Machine-learning estimates.

Compound	Space group	System	Functional	Remark	Result
LaRuGeSi2	I4mm	-	ML-DFT (r2SCAN)	-	estimated band gap 0.00 eV
Sr₃SiN	Pnma, #62	-	ML-r²SCAN+rVV10	-	bulk modulus 47.8 GPa
amorphous aluminum silicon titanium oxynitride (Si/(Al+Si+Ti) = 0.36, Ti/(Al+Si+Ti) = 0.04, N/(N+O) = 0.37)	-	-	ML-DFT (r2SCAN)	a learned potential made the glass	estimated gap with tail states 2.44 eV
CdMgGeSe₄	P6̄2m, #189	neutral vacancy on the selenium sublattice, Se-rich	ML-r²SCAN+rVV10	-	formation energy 1.64 eV
a-Al₀.₈₅Ta₀.₁₅O₁.₆₅	-	-	ML-DFT (r2SCAN)	a learned potential made the glass	static dielectric constant 10.1
Re₂O₁₁P₂(021) surface	Pnma, #62	from the bulk band edges	ML-hybrid DFT (HSE06)	-	ionization potential 8.28 eV
β-AlGaO₃/β-In₀.₅Al₁.₅O₃ interface (substrate: β-Al₀.₂₅Ga₁.₇₅O₃(2̄01))	-	-	an ML model of a dielectric-dependent hybrid with spin–orbit coupling	this method failed a lab check	hole barrier from the first layer into the second -0.16 eV
Ta₅SbAsW	P31m, #157	-	ML-r²SCAN+rVV10	-	shear modulus 92 GPa